Estimates from a network trained on simulations for real and hypothetical materials

1. Ba3Al7Tl4 [I41/amd]: ML-r2SCAN meta-GGA phonon-limited resistivity at 300 K 67 μΩ cm
2. As2LaPrSe6Sr6 [I-43m]: ML-HSE06 hybrid DFT electronic permittivity 6.12
3. AuCoTl6 [P4/mmm]: ML-r2SCAN meta-GGA plasma frequency 4.25 eV
4. CdF5InOZn [P21/c]: ML-r2SCAN+rVV10 mean electron effective mass 0.40 m_e
5. Cmcm Hf3AlN(001) on P63/mmc InSe(0001): ML-r2SCAN+rVV10 with HSE06 band edges (remark: this method failed a lab check) electron barrier 0.66 eV
6. LuO4Ta [P2/c], O vacancy migration, ion charge: -2, path: the easiest: ML-r2SCAN on a learned potential's paths migration barrier 0.94 eV
7. NbOTa4 [P21/c], (011) facet: ML-r2SCAN+rVV10 work function 3.93 eV
8. GeNaZn [F-43m]: ML-DFT (PBEsol) formation energy 0.02 eV/atom
9. ZnZrSe2S [P-3m1], (11-20) surface: ML-r2SCAN meta-GGA surface energy 0.54 J/m2
10. non-crystalline S-Te-As-Ge (26 at.% Te, 24 at.% As and 20 at.% Ge, balance S): ML-r2SCAN+rVV10 (remark: a learned potential made the glass) formation energy -0.05 eV/atom
11. CdF2 [I41/amd], F migration by the interstitial mechanism, charge: -1, path: the easiest: ML-HSE06 on a learned potential's paths migration barrier 0.24 eV
12. In11La12SbTe36 [Pm]: ML-HSE06+D3 estimated band gap 1.16 eV